Estimates for ideal, clean interfaces

{"compound": "BeO(11−20) covered by Ru(0001)", "method": "ML-estimated r²SCAN+rVV10", "remark": "this method failed a lab check: a work of adhesion's change between two substrates", "work of separation [J/m²]": 1.08}
{"compound": "V2GaC(0001) (P6_3/mmc)/Si3N4(10-10) (P6_3/m) interface", "method": "ML-estimated r²SCAN+rVV10", "remark": "this method failed a lab check: work of separation", "work of separation [J/m²]": 4.14}